A fitted model's guesses for real and hypothetical materials (not simulated directly):

When MoVO5F (space group P1) is calculated with ML-r²SCAN+rVV10 (remark: without LO-TO splitting), the highest-frequency Γ mode without LO–TO splitting is 1055 1/cm.